Machine-learning estimates, not calculations

Within ML-estimated DFT-HSE06, Te on N's site next to a vacancy of N in wurtzite GaN (space group P63mc) (remark: shallow levels aren't counted) is found to have an E(3+/2+) - E_VBM of 0.03 eV.